Approximate values from a learned model.

## SiO$_{2}$/HfO$_{2}$ (amorphous, oxide dipole layer with Ga/Gd = 75/25)
ML-r2SCAN meta-GGA results
remark: a learned potential made the glass; this method failed a lab check; the HfO2 is largely crystalline
threshold voltage shift: -0.056 V

## face-centered cubic Al(110)/C54 RuAl$_{2}$(101) contact
ML-r²SCAN+rVV10 with HSE06 band edges results
remark: this method failed a lab check
electron barrier height: 0.72 eV

## LaBiOS2 in Pmn21
ML-r2SCAN meta-GGA results
B$_{0}$: 57 GPa

## ScAg/Ge(111) contact
ML-r²SCAN with HSE06 band edges results
remark: this method failed a lab check
electron barrier height: 0.31 eV

## NaInGaAgOsO6 in C2/m
ML-r2SCAN meta-GGA results
remark: without LO-TO splitting
highest phonon wavenumber at q = 0 (without LO–TO splitting): 693 cm^-1

## half-Heusler LiAlSi(100)/cubic PbS(100)
ML-r²SCAN+rVV10 with HSE06 band edges results
valence band discontinuity ΔE$_{v}$ (positive if higher in LiAlSi): 0.57 eV

## BiTiSbO$_{6}$(10-14) slab in R-3
ML-r2SCAN meta-GGA results
surface energy per unit area: 0.72 J m⁻²

## amorphous 59.8TiO$_{2}$·13.4Al$_{2}$O$_{3}$·18.3HfO$_{2}$·8.5Ta$_{2}$O$_{5}$
ML-r²SCAN+rVV10 results
remark: a learned potential made the glass
elastic modulus: 128 GPa

## orthorhombic Sr$_{2}$Nb$_{2}$O$_{7}$(010)/rhombohedral Al$_{2}$O$_{3}$(01-12)
ML-r²SCAN+rVV10 with HSE06 band edges results
valence band discontinuity ΔE$_{v}$ (positive if higher in Sr$_{2}$Nb$_{2}$O$_{7}$): -0.86 eV

## Be$_{2}$GaPN$_{4}$ in I-4, Ga$_{i}$
ML-HSE06 hybrid DFT results
remark: further charges may be stable
(+1/0) donor level above the valence band: 4.27 eV

## junction between In$_{0.6875}$Al$_{0.3125}$As and GaP$_{0.125}$Sb$_{0.875}$ on GaAs$_{0.75}$Sb$_{0.25}$(001)
ML-HSE06+SOC results
remark: this method failed a lab check
valence band discontinuity ΔE$_{v}$ (positive if higher in In$_{0.6875}$Al$_{0.3125}$As): -0.86 eV

## ZnSc3InGa4TiO15 in C2
ML-r2SCAN meta-GGA results
r2SCAN high-frequency relative permittivity: 4.19

## ScCu2Ga on GaAs(001)
ML-r2SCAN meta-GGA results
interfacial energy γ: 0.11 J m⁻²

## TaAl$_{3}$/Ge(111) contact
ML-r²SCAN with HSE06 band edges results
remark: this method failed a lab check
electron barrier height: 0.60 eV

## LiTlGe$_{7}$(100) slab in P-43m
ML-r2SCAN meta-GGA results
electron work function: 4.28 eV

## Yb$_{2}$Cu$_{6}$SbPb$_{2}$ in P6$_{3}$/mmc
ML-r2SCAN meta-GGA results
B$_{0}$: 76 GPa

## Ho$_{19}$S$_{24}$ in C2/m
ML-r2SCAN meta-GGA results
remark: 4f levels left out
predicted VBM–CBM gap: 0.00 eV

## Pr2Mg3Ni9As7 in P-6, (21-31) surface
ML-RPBE results
DFT (RPBE) adsorption energy for H*: -0.56 eV

## ScFeAgAu in Pmmm
ML-r2SCAN meta-GGA results
shear modulus: 44.3 GPa

## LaMgPO in R-3m
ML-r2SCAN meta-GGA results
remark: without LO-TO splitting
highest phonon wavenumber at q = 0 (without LO–TO splitting): 457 cm^-1

## amorphous Ge$_{20}$As$_{24}$Se$_{56}$
ML-r²SCAN with HSE06's shift results
remark: a learned potential made the glass; this method failed a lab check
predicted Tauc gap: 1.52 eV

## Cs$_{6}$Mg$_{2}$Hg$_{6}$W$_{3}$O$_{20}$ in P2$_{1}$
ML-r2SCAN meta-GGA results
hole effective mass: 7.7 mₑ

## garnet-type Ca$_{3}$Zn$_{3}$Te$_{2}$O$_{12}$, Li$_{Ca}$
ML-r²SCAN with HSE06 band edges results
remark: further charges may be stable
acceptor ionization energy (0/-1): 1.28 eV

## Sr(111) on LiF(001) (rock salt structure)
ML-r²SCAN+rVV10 results
remark: this method failed a lab check
work of separation: 0.19 J m⁻²

## Hf2Pd on α-Ga2O3(0001)
ML-r2SCAN meta-GGA results
interfacial energy γ: -4.14 J m⁻²

## Mg4Co5Ru3 in Cm
ML-r2SCAN meta-GGA results
ΔH$_{f}$: 0.03 eV per atom

## Cs$_{3}$BiBr$_{6}$(111) slab in P4$_{2}$/m, from the bulk band edges
ML-HSE06 hybrid DFT results
ionisation energy: 6.51 eV

## La$_{2}$Mo$_{2}$O$_{9}$ in P1
ML-HSE06 hybrid DFT results
predicted VBM–CBM gap: 4.13 eV

## Br$_{2}$ClO$_{6}$F$_{3}$(100) slab in Cmc2$_{1}$, from the bulk band edges
ML-r²SCAN+rVV10 results
ionisation energy: 8.30 eV

## TlDyTe$_{4}$ in P4/nbm
ML-r²SCAN+rVV10 results
B$_{0}$: 36.3 GPa

## VMoS$_{5}$F in P1
ML-r²SCAN+rVV10 results
B$_{0}$: 35.7 GPa

## BaMgMnO$_{4}$ in P2$_{1}$3
ML-r2SCAN meta-GGA results
ΔH$_{f}$: -2.59 eV per atom